Yes — the room-temperature ML-estimated highest phonon frequency of Mn0.85Ni0.15ZrF6 is 648 cm⁻¹.
Yes — the room-temperature ML-estimated highest phonon frequency of Sr2Ni0.8Te0.91Fe0.2O6 is 789 cm⁻¹.
Yes — the room-temperature ML-estimated highest phonon frequency of Li3Al2Ni3P5 is 404 cm⁻¹.
Yes — the room-temperature ML-estimated highest phonon frequency of BaSrHo2S5 is 341 cm⁻¹.
Yes — the room-temperature ML-estimated highest phonon frequency of ZrSe5 (Cmcm) is 291 cm⁻¹.
Yes — the room-temperature ML-estimated highest phonon frequency of Ba13B6H8N12 is 2408 cm⁻¹.